Predictions of a model fitted to DFT for known or invented materials

an ML model of the study of a defect (r2SCAN, against HSE06's band edges, with one trapped carrier's self-interaction removed) run on Zr7GeCSe8O10 (C2), N_O (remark: further charges may be stable) finished: E_f(defect) at EF = (EV + EC)/2 for the most favorable chemical potentials = 1.51 eV
an ML model of the study of a defect (r2SCAN, against HSE06's band edges, with one trapped carrier's self-interaction removed) run on LuGa3O6 (Pna21), Pd on Lu's site (remark: further charges may be stable) finished: E_f(defect) at EF = (EV + EC)/2 for the most favorable chemical potentials = 1.60 eV
an ML model of the study of a defect (r2SCAN, against HSE06's band edges) run on B4C (Cm), H_i (remark: further charges may be stable) finished: E_f(defect) at EF = (EV + EC)/2 for the most favorable chemical potentials = 2.37 eV
an ML model of the study of a defect (r2SCAN, against HSE06's band edges) run on As4Te3S3 (Cm), Va_As (remark: further charges may be stable) finished: E_f(defect) at EF = (EV + EC)/2 for the most favorable chemical potentials = 0.15 eV
ML-r2SCAN with HSE06 band edges run on Cu2CdGeSe4 (I-42m), Au on Cd's site, in the growth that favours it most (remark: further charges may be stable) finished: formation energy for EF in the middle of the band gap = 0.52 eV
an ML model of the study of a defect (r2SCAN, against HSE06's band edges, with one trapped carrier's self-interaction removed) run on Ba2AlTaO6 (P-3m1), H_i (remark: further charges may be stable) finished: E_f(defect) at EF = (EV + EC)/2 for the most favorable chemical potentials = 0.94 eV
ML-r2SCAN+rVV10 with HSE06 band edges run on Y2GeS5 (P21/c), Y vacancy, in the growth that favours it most (remark: further charges may be stable) finished: formation energy for EF in the middle of the band gap = 1.51 eV
ML-r2SCAN with HSE06 band edges run on α-PbO2-type MgF2, Pr_Mg, in the growth that favours it most (remark: further charges may be stable) finished: formation energy for EF in the middle of the band gap = -0.73 eV
an ML model of the study of a defect (r2SCAN, against HSE06's band edges) run on YSc3O6 (P2_1/m), H_i (remark: further charges may be stable) finished: E_f(defect) at EF = (EV + EC)/2 for the most favorable chemical potentials = 0.54 eV
ML-r2SCAN with HSE06 band edges run on GaAl7O12 (R-3), H_i, in the growth that favours it most (remark: further charges may be stable) finished: formation energy for EF in the middle of the band gap = 2.01 eV
ML-r2SCAN with HSE06 band edges run on Cd2SnSiP4 (I-4), Va_Cd, in the growth that favours it most (remark: further charges may be stable) finished: formation energy for EF in the middle of the band gap = 1.80 eV
ML-r2SCAN with HSE06 band edges run on BeGeSb2 (I-42d), Va_Be, in the growth that favours it most (remark: further charges may be stable) finished: formation energy for EF in the middle of the band gap = 1.26 eV
an ML model of the study of a defect (r2SCAN+rVV10, against HSE06's band edges) run on Ge2SiS6 (C2/c), Fe_Si (remark: further charges may be stable) finished: E_f(defect) at EF = (EV + EC)/2 for the most favorable chemical potentials = 0.79 eV
ML-r2SCAN with HSE06 band edges run on NdNbO4 (C2/m), La_i, in the growth that favours it most (remark: further charges may be stable) finished: formation energy for EF in the middle of the band gap = 0.05 eV
ML-r2SCAN with HSE06 band edges run on Zr2CO2 (P-3m1), N_O, in the growth that favours it most (remark: further charges may be stable) finished: formation energy for EF in the middle of the band gap = 1.06 eV
ML-r2SCAN with HSE06 band edges run on KTcO4 (I4_1/a), C_Tc, in the growth that favours it most (remark: further charges may be stable) finished: formation energy for EF in the middle of the band gap = 3.17 eV